Predictions of a model fitted to DFT for real and hypothetical materials (not first-principles results).

With an ML model of the study of adsorption in HSE06 (starting from r2SCAN's structures), we obtain for the (1 0 0) face of Fe4Ge7Zr4 (I4/mmm) an adsorption energy of OH by HSE06 of -2.06 eV. With an ML model of the study of adsorption in HSE06+D4 (starting from r2SCAN's structures), we obtain for the (1 0 0) face of GaInO3 (C2/m) an adsorption energy of OH by HSE06+D4 of 2.58 eV. Calculations on the (1 0 2) face of Cu2GaTe4Tl (I-42m) with ML-BEEF-vdW, on RPBE's structures yield an adsorption energy of H by BEEF-vdW of 0.01 eV. With an ML model of the study of adsorption in HSE06 (starting from r2SCAN's structures), we obtain for the (1 0 0) face of Co7Mg4Sb6 (Im-3m) an adsorption energy of NH3 by HSE06 of -0.99 eV. With ML-RPBE, we obtain for the (11-20) surface of Dy2Mg12Pt5 (R-3m) an adsorption energy of H by RPBE of -0.54 eV. With ML-RPBE, we obtain for the (0001) face of ordered Hf1.5Zr0.5CTe (P3m1) an adsorption energy of H by RPBE of -0.99 eV. Calculations on the (1 0 0) face of Ba3NiO4 (Fm-3m) with ML-RPBE yield an adsorption energy of H by RPBE of -0.53 eV. Calculations on the (011) surface of HgAl2SiO6 (P21/c) with an ML model of the study of adsorption in HSE06+D4 (starting from r2SCAN's structures) yield an adsorption energy of NH3 by HSE06+D4 of -1.67 eV.